Task: estimate the ML-r2SCAN meta-GGA result for CdSr2S3 in Cmmm.
Answer: energy separation between the two lowest conduction bands 0.60 eV

Task: estimate the ML-r2SCAN+rVV10 result for K2CuC2O6 in Fdd2.
Answer: net magnetization 0.010 μB/atom